Estimated by a model fitted to DFT

ML-predicted r2SCAN+rVV10 predicts that Ti$_{2}$AlC(0001) on Si(100) (remark: this method failed a lab check: work of separation) has an ideal work of separation (W$_{sep}$) of 3.84 J/m^2.
ML-predicted r2SCAN+rVV10 predicts that LaS(100) on cubic GeTe(100) (remark: this method failed a lab check: work of separation) has an ideal work of separation (W$_{sep}$) of 1.39 J/m^2.